# Machine-learning estimates

La2RuAuN in P4/mmm, no. 123, (103) surface
functional: ML-RPBE
adsorption energy of C by RPBE: 2.4 eV

IrCu4Ge in P-3m1, no. 164, (0001) surface
functional: ML-RPBE
adsorption energy of O by RPBE: 1.1 eV